Task: estimate the ML-r²SCAN result for triclinic WSbO5 (space group #2).
Answer: refractive index 2.4

Q: What does ML-PBE0 give for orthorhombic B2O3 (space group #36)?
A: The density is 3.1 g/cm³.

Q: What does ML-r2SCAN+rVV10 give for a neutral Se vacancy in Ba4MgSiTe2Se (space group P4/nmm)?
A: The change of the net moment by a vacancy is 0.01 μB.

Task: estimate the ML-r²SCAN result for trigonal Fr5InTe4 (space group #163).
Answer: isochoric specific heat at 298 K 0.15 J/(g K)

Q: What does ML-r2SCAN+SOC give for LiNaMgCl4 (space group P-1)?
A: The valence spin splitting is 0.0 meV.

Q: What does ML-r2SCAN+rVV10 give for monoclinic La18Sn6SbP2Se9 (space group #12)?
A: The reflectance (650 nm) is 33 %.

Q: What does ML-r2SCAN+rVV10 give for tetragonal Th2ZnGeCo (space group #123) (remark: probably metallic, and in good metals electrons carry most of the heat)?
A: The minimum lattice thermal conductivity is 0.60 W/(m K).

Task: estimate the ML-r²SCAN result for cubic TiPt12 (space group #204).
Answer: transverse sound speed 1.9 km/s